Neural-network predictions for real and hypothetical materials (not simulated directly):

| crystal | symmetry | method | remark | result |
|---|---|---|---|---|
| rhombohedral RbZn2(BiO3)F2 | R32 | ML-HSE06 | - | electronic contribution to the dielectric constant 2.78 |
| monoclinic BiZnO2 | C2/m | ML-r2SCAN+rVV10 | - | bulk elastic modulus 70 GPa |
| La(IO3)3 | Cc | ML-r2SCAN | - | CBM effective mass 2.9 mₑ |
| triclinic Ba8Zr3Al36Cu18 | P-1 | ML-r2SCAN | - | unscreened plasma frequency 2.59 eV |
| cubic YbBe13 | Fm-3c | ML-r2SCAN, quasi-harmonic to first order | - | direction-averaged linear expansion coefficient αL(300 K) computed with the r2SCAN functional 10.2 ×10⁻⁶ K⁻¹ |
| BeF2 | P3121 | ML-r2SCAN0 | - | predicted VBM–CBM gap 7.71 eV |
| rhombohedral NiAl6TiO12 | R3c | ML-HSE06 | - | predicted VBM–CBM gap 4.31 eV |
| rhombohedral ordered Sn0.5Ge0.5Se | R3m | ML-r2SCAN and r2SCAN+rVV10 | - | static k value 25.7 |
| rhombohedral LiBaInTe2 | R3m | ML-r2SCAN+rVV10 | - | hole mass 0.60 mₑ |
| BaF2(111) (Fm-3m)/Y2Si2O7(110) (C2/m) junction | - | ML-r2SCAN+rVV10 | this method failed a lab check | work of separation 0.97 J m-2 |
| Mo3Si contact to In2AsP(110) | - | ML-r2SCAN | - | specific interfacial energy 1.45 J m-2 |
| orthorhombic Sr2RhCuAl4 | Amm2 | ML-r2SCAN | - | unscreened plasma frequency 4.05 eV |
| amorphous P0.7Ga0.3O2.2 on InGaP2 | - | ML-r2SCAN with hybrid band edges | a learned potential made the glass; this method failed a lab check | conduction band offset (barrier for electrons) 3.32 eV |
| tetragonal LiCsCoBr4 | I-4 | ML-r2SCAN+U+rVV10 | - | CBM effective mass 33 mₑ |
| orthorhombic Zr2HgCu3(131) surface | Cmmm | an ML model of the study of adsorption in HSE06 (starting from r2SCAN's structures) | - | adsorption energy E_ads of H at the HSE06 level -0.96 eV |
| amorphous GeSiSe (atomic ratio Ge:Si:Se = 45:21:34) | - | ML-r2SCAN+rVV10 | a learned potential made the glass | Young's modulus 50.8 GPa |